| Compound | Method | Remark | Ec(second layer) - Ec(first layer) [eV] |
|---|---|---|---|
| In0.4375Al0.1875Ga0.375P/Ga0.6875In0.3125As heterostructure on GaAs(001) | ML-HSE06 with spin–orbit coupling | this method failed a lab check | -0.60 |
| In0.75Ga0.25As0.1875P0.8125/InAs on GaSb(110) | ML-HSE06 with spin–orbit coupling | this method failed a lab check | -0.15 |
| Ga0.875Al0.125N/In0.125Al0.1875Ga0.6875N heterostructure on Al0.8125Ga0.1875N(0001) | ML-HSE06 with spin–orbit coupling | this method failed a lab check | -0.35 |
| In0.4375Ga0.5625As0.625P0.375/Al0.25Ga0.75As on AlAs0.25P0.75(001) | ML-HSE06 with spin–orbit coupling | this method failed a lab check | 0.32 |
| InP0.625As0.375/ZnTe0.3125Se0.6875 heterostructure on GaAs(001) | ML-HSE06 with spin–orbit coupling | this method failed a lab check | 0.62 |
| Ga0.125Al0.875As/GaSb heterostructure on InP(001) | ML-HSE06 with spin–orbit coupling | this method failed a lab check | 0.28 |
| Al0.8125In0.1875Sb/InSb0.625P0.375 heterostructure on GaSb(001) | ML-HSE06 with spin–orbit coupling | this method failed a lab check | -0.91 |
| InSb0.3125P0.6875/AlSb0.625As0.375 heterostructure on GaSb(001) | ML-HSE06 with spin–orbit coupling | this method failed a lab check | 0.75 |
| Ge0.1875Si0.8125/Ge0.875Si0.125 heterostructure on Si0.72Ge0.28(001) | ML-HSE06 with spin–orbit coupling | this method failed a lab check | 0.36 |
| Cd0.5Hg0.5Se/In0.25Al0.75As0.25Sb0.75 heterostructure on InAs(001) | ML-HSE06 with spin–orbit coupling | this method failed a lab check | 1.57 |
| Al0.8125In0.1875N/Ga0.5625Al0.4375N heterostructure on Al0.1875Ga0.8125N(10−10) | ML-HSE06 with spin–orbit coupling | this method failed a lab check | 0.21 |
| InP/ZnTe on CdSe0.875Te0.125(001) | ML-HSE06 with spin–orbit coupling | this method failed a lab check | 1.10 |